Task: estimate the ML-r²SCAN with spin–orbit coupling result for C$_{4}$H$_{8}$N$_{2}$O$_{2}$S in P$\bar{1}$, no. 2.
Answer: conduction-band spin splitting 0.0 meV

Task: estimate the ML-r²SCAN with spin–orbit coupling result for CsCa2IO6 in Cc.
Answer: conduction-band spin splitting 0.0 meV

Q: What does ML-r²SCAN with spin–orbit coupling give for K4GdNp3O12 in Im-3m?
A: The conduction-band spin splitting is 0.0 meV.

Task: estimate the ML-r²SCAN with spin–orbit coupling result for MoB2O6 in P1.
Answer: conduction-band spin splitting 0.3 meV

Task: estimate the ML-r²SCAN with spin–orbit coupling result for AgSb$_{4}$F$_{13}$ in I$\bar{4}$, no. 82.
Answer: conduction-band spin splitting 1.8 meV

Task: estimate the ML-r²SCAN with spin–orbit coupling result for Na$_{2}$Al(CO$_{3}$)(PO$_{4}$) in P2$_{1}$/m, no. 11.
Answer: conduction-band spin splitting 0.0 meV

Task: estimate the ML-r²SCAN with spin–orbit coupling result for Rb$_{3}$Na$_{5}$H$_{8}$ in I4/mmm, no. 139.
Answer: conduction-band spin splitting 0.0 meV

Q: What does ML-r²SCAN with spin–orbit coupling give for Li$_{3}$AlSbP in P1, no. 1?
A: The conduction-band spin splitting is 0.2 meV.

Task: estimate the ML-r²SCAN with spin–orbit coupling result for Nb3S7F in Cm.
Answer: conduction-band spin splitting 0.1 meV

Q: What does ML-r²SCAN with spin–orbit coupling give for Li$_{2}$Sc$_{2}$ZrS$_{6}$ in P$\bar{3}$1m, no. 162?
A: The conduction-band spin splitting is 0.0 meV.

Q: What does ML-r²SCAN with spin–orbit coupling give for Zn(C$_{2}$NF$_{3}$)$_{2}$(PF$_{6}$)$_{2}$ in P2$_{1}$/c, no. 14?
A: The conduction-band spin splitting is 0.0 meV.

Q: What does ML-r²SCAN with spin–orbit coupling give for K$_{4}$SrLaBr$_{9}$ in I$\bar{4}$, no. 82?
A: The conduction-band spin splitting is 1.8 meV.

Q: What does ML-r²SCAN with spin–orbit coupling give for CeH2CP2S6 in C2/m, No. 12?
A: The conduction-band spin splitting is 0.0 meV.

Task: estimate the ML-r²SCAN with spin–orbit coupling result for NaSn$_{2}$(AsO$_{4}$)$_{3}$ in R$\bar{3}$c, no. 167.
Answer: conduction-band spin splitting 0.0 meV

Task: estimate the ML-r²SCAN with spin–orbit coupling result for CaPa$_{3}$Sn$_{3}$H$_{8}$N$_{5}$ in P222$_{1}$, no. 17.
Answer: conduction-band spin splitting 24.8 meV

Task: estimate the ML-r²SCAN with spin–orbit coupling result for Cu$_{2}$Hf$_{2}$O$_{5}$ in Immm, no. 71.
Answer: conduction-band spin splitting 0.0 meV